| Crystal | Theory | Remark | Formation energy [eV/atom] |
|---|---|---|---|
| non-crystalline Ge0.2Se0.44S0.36 | ML-r2SCAN+rVV10 | a learned potential made the glass | -0.1 |
| non-crystalline Sn0.09Ge0.53Te0.33S0.05 | ML-r2SCAN+rVV10 | a learned potential made the glass | 0.0 |
| amorphous Ni39In37Sn13W11 oxide | ML-r2SCAN+rVV10 | a learned potential made the glass | -1.8 |
| non-crystalline Ba0.56Nb0.44O1.66 | ML-r2SCAN+rVV10 | a learned potential made the glass | -3.1 |
| amorphous Zn55Sn24In21 oxide | ML-r2SCAN+rVV10 | a learned potential made the glass | -1.7 |
| non-crystalline SiGaOxNy (Si:Ga = 63:37, O:N = 53:47) | ML-r2SCAN+rVV10 | a learned potential made the glass | -1.7 |
| non-crystalline Ge0.09Sb0.61P0.06Se0.24 | ML-r2SCAN+rVV10 | a learned potential made the glass | 0.0 |
| non-crystalline Sn0.43Zn0.28Al0.22Ga0.07O1.575 | ML-r2SCAN+rVV10 | a learned potential made the glass | -2.0 |
| non-crystalline SiZnZrOxNy (Si:Zn:Zr = 74:15:11, O:N = 58:42) | ML-r2SCAN+rVV10 | a learned potential made the glass | -2.0 |
| amorphous Zr35Te34La31 oxide | ML-r2SCAN+rVV10 | a learned potential made the glass | -2.8 |
| non-crystalline Ge0.13Sb0.36Se0.3S0.21 | ML-r2SCAN+rVV10 | a learned potential made the glass | -0.1 |
| amorphous Ba20Se56S24 | ML-r2SCAN+rVV10 | a learned potential made the glass | -0.6 |
| amorphous S19Si5Te76 | ML-r2SCAN+rVV10 | a learned potential made the glass | 0.1 |
| non-crystalline Ge0.69Si0.24As0.07 | ML-r2SCAN+rVV10 | a learned potential made the glass | 0.2 |
| non-crystalline Hf0.61La0.27Al0.12O1.805 | ML-r2SCAN+rVV10 | a learned potential made the glass | -3.7 |
| a-Fe0.74Ni0.17Mo0.09 | ML-DFT-r2SCAN | a learned potential made the glass | 0.2 |
| non-crystalline Si0.56Sr0.33Al0.11O1.615 | ML-r2SCAN+rVV10 | a learned potential made the glass | -3.2 |
| amorphous Zn80Zr20 oxynitride with 44% N | ML-r2SCAN+rVV10 | a learned potential made the glass | -1.4 |
| non-crystalline Si-H-C (14 at.% H and 9 at.% C, balance Si, mass density 2.176 g cm⁻³) | ML-r2SCAN+rVV10 | a learned potential made the glass | 0.2 |
| non-crystalline P0.13Se0.72S0.15 | ML-r2SCAN+rVV10 | a learned potential made the glass | 0.1 |
| non-crystalline Sn0.51Ge0.22Zn0.21Ti0.06O1.79 | ML-r2SCAN+rVV10 | a learned potential made the glass | -1.8 |
| amorphous Ge87Zr13 oxide | ML-r2SCAN+rVV10 | a learned potential made the glass | -1.9 |
| amorphous Si81H19 at 2.102 g/cm³ | ML-r2SCAN+rVV10 | a learned potential made the glass | 0.2 |
| amorphous As42Sb27Se31 | ML-r2SCAN+rVV10 | a learned potential made the glass | 0.0 |
| non-crystalline Y0.68Zr0.24Si0.08O1.66 | ML-r2SCAN+rVV10 | a learned potential made the glass | -3.7 |
| amorphous Ta82Ti12Ba6 oxide | ML-r2SCAN+rVV10 | a learned potential made the glass | -3.1 |
| non-crystalline In0.74Sn0.18Zn0.08O1.55 | ML-r2SCAN+rVV10 | a learned potential made the glass | -1.8 |
| amorphous Ta76Y24 oxynitride with 8% N | ML-r2SCAN+rVV10 | a learned potential made the glass | -3.1 |
| amorphous B46Si36Te10Y8 oxide | ML-r2SCAN+rVV10 | a learned potential made the glass | -2.6 |
| non-crystalline germanium-hydrogen (80 at.% Ge and 20 at.% H, mass density 1.887 g cm⁻³) | ML-r2SCAN+rVV10 | a learned potential made the glass | 0.3 |
| non-crystalline Al0.49B0.38N0.13 (mass density 2.340 g cm⁻³) | ML-r2SCAN+rVV10 | a learned potential made the glass | -0.1 |
| amorphous Ti45Y34Sr21 oxide | ML-r2SCAN+rVV10 | a learned potential made the glass | -3.6 |